Estimates for ideal, clean interfaces

SrHg(111)/SnWO4(010) junction by surrogate r2SCAN+rVV10 (remark: this method failed a lab check: work of separation) → separation work 2.09 J/m²
P-3m1 Sb2Te(0001) on P-6m2 WC(10-11) by surrogate r2SCAN+rVV10 → separation work 1.69 J/m²
Pb(001) coating on VN(110) by surrogate r2SCAN+rVV10 (remark: this method has passed no lab check, and failed one on pairs that react) → ideal work of separation (W_sep) 1.36 J/m²
Ti3AlN(110)/Nb3Al2C(110) junction by surrogate r2SCAN+rVV10 → separation work 4.22 J/m²
ZrIr3(100)/KDyS2(10-14) junction by surrogate r2SCAN+rVV10 (remark: this method failed a lab check: work of separation) → separation work 1.81 J/m²
PtSi(101)/CsF(110) junction by surrogate r2SCAN+rVV10 (remark: this method failed a lab check: work of separation) → separation work 0.75 J/m²
VFeSb(110)/RuIn3(101) junction by surrogate r2SCAN+rVV10 → separation work 2.52 J/m²
LaRu2(111)/ScSi(010) junction by surrogate r2SCAN+rVV10 → separation work 2.24 J/m²